ML-r2SCAN meta-GGA predicts that YSc2Zn3 (space group P4/mmm) has a ΔHf of -0.38 eV per atom. ML-r2SCAN meta-GGA predicts that Ba2Sr2Ir3 (space group C2/m) has an intraband plasma frequency of 2.13 eV. ML-r2SCAN+rVV10 gives Tl2TeF4 (space group I4/mmm) a ΔHf of -1.87 eV per atom. ML-r2SCAN+rVV10 predicts that ML HfS2 on a Sn(100) electrode has an ideal work of separation (unrelaxed) of 0.40 J/m². ML-r2SCAN meta-GGA gives tetragonal CsO8Pd2V2 (space group P42/m, #84) a shear modulus of 22.3 GPa. ML-r2SCAN with HSE06's shift gives non-crystalline 74.9HfO2-17In2O3-8.2ZrO2 (mol%) (remark: a learned potential made the glass; this method failed a lab check) an estimated Tauc gap of 4.40 eV. ML-r2SCAN with HSE06 band edges gives the V3Rh/c-BN(001) metal-semiconductor junction (remark: this method failed a lab check) an n-type SBH of 3.34 eV. ML-r2SCAN+rVV10 gives Sr3V2O8(0001) [R-3m] deposited on TaNi2(110) [I4/mmm] (remark: this method failed a lab check) a W_sep of 1.46 J/m². ML-r2SCAN meta-GGA gives La15Mg13Ga10Ge12Au4 (space group I4mm) an intraband plasma frequency of 1.71 eV. ML-r2SCAN meta-GGA predicts that a film of CdTc on a-Al2O3 (remark: a learned potential made the glass) has a work of separation W_sep without relaxation of 0.61 J/m². ML-r2SCAN+rVV10 predicts that Ge4TeO3 (space group P-1) (remark: without LO-TO splitting) has a top zone-centre optical mode of 591 1/cm. ML-r2SCAN meta-GGA predicts that the (105) surface plane of orthorhombic AcLi6Sb3 (space group Immm, #71) has a valence band maximum below the vacuum level of 3.72 eV. ML-HSE06 hybrid DFT predicts that a Te-site vacancy in tetragonal Ag2AlInTe4 (space group I-4, #82) (remark: further charges may be stable) has an acceptor level (0/−) above Ev of 1.05 eV. ML-r2SCAN+rVV10 predicts that non-crystalline 85SnO2·15SiO2 (remark: a learned potential made the glass) has a gravimetric density of 5.92 g/cm^3. ML-r2SCAN meta-GGA gives the (111) surface plane of cubic In7Sn (space group P-43m, #215) a surface energy σ of 0.39 J/m². ML-HSE06 hybrid DFT predicts that Ca6Hf9N16 (space group P-42m) has an estimated band gap Eg of 1.24 eV. ML-r2SCAN+rVV10 with HSE06 band edges predicts that a Cs-site vacancy in orthorhombic AcCsS4Si (space group P212121, #19) (defect formation energy minimized over growth conditions) (remark: further charges may be stable) has an energy of defect formation with the Fermi level at the gap centre of -0.12 eV. ML-r2SCAN, with HSE06's ε∞ predicts that AlO2 (space group Cccm) has a static k value of 6.9. ML-r2SCAN with HSE06 band edges gives Zn on Ga's site in ZnGa2S4 (space group I-4) (remark: further charges may be stable) an acceptor level (0/−) above Ev of 0.73 eV. an ML model of the study of a defect (r2SCAN+rVV10, against HSE06's band edges) gives interstitial H in monoclinic As2SSe2 (space group C2/m, #12) (remark: further charges may be stable) an E_form (mid-gap Fermi level, growth conditions favoring the defect) of 1.10 eV. ML-HSE06 + SOC predicts that the AlP/GaAs0.5Sb0.5 heterojunction on a (001) GaAs substrate (remark: this method failed a lab check) has a ΔEv (AlP relative to GaAs0.5Sb0.5) of -1.57 eV. ML-r2SCAN+U predicts that Ni2InGeO6 (space group P1) has an electron band mass of 4.6 m_e. ML-r2SCAN meta-GGA predicts that tetragonal CaNiP2Ru (space group I-4m2, #119) has a ΔHf of -0.90 eV per atom. ML-r2SCAN+rVV10 with HSE06 band edges predicts that a Sb dopant on a Te site in rhombohedral AsSiTe3 (space group R-3, #148) (remark: further charges may be stable) has an acceptor level (0/−) above Ev of 0.02 eV. ML-r2SCAN+rVV10 predicts that the TaB(111) (CrB structure)–Sc(0001) interface (remark: this method failed a lab check) has a W_sep of 3.97 J/m². ML-r2SCAN meta-GGA predicts that amorphous Ga32Zn30In19Ge19 oxide (remark: a learned potential made the glass) has a static relative permittivity of 12.1. ML-r2SCAN+U gives trigonal Mg8Ni3O12 (space group P3112, #151) (remark: without LO-TO splitting) a top zone-centre optical mode of 628 1/cm. ML-HSE06 hybrid DFT gives non-crystalline Si0.89Ti0.06Y0.05O1.18N0.53 (remark: a learned potential made the glass) an estimated bandgap with tail states of 3.39 eV. ML-r2SCAN with HSE06 band edges gives a Ca dopant on a Mg site in tetragonal CdMgP4Si2 (space group I-4, #82) (defect formation energy minimized over growth conditions) (remark: further charges may be stable) an energy of defect formation with the Fermi level at the gap centre of 1.23 eV. ML-r2SCAN+U, with HSE06's ε∞ gives rhombohedral CeF6Mg (space group R-3, #148) a static k value of 7.1. ML-r2SCAN+rVV10 with HSE06 band edges predicts that a Sb2Te3(0001) [R-3m]/ZnAl2S4(111) [Fd-3m] heterostructure has a ΔEv (Sb2Te3 relative to ZnAl2S4) of 0.63 eV. ML-r2SCAN+rVV10 gives Cd(0001) on HfC(001) (rock salt structure) (remark: this method failed a lab check) a W_sep of 1.33 J/m².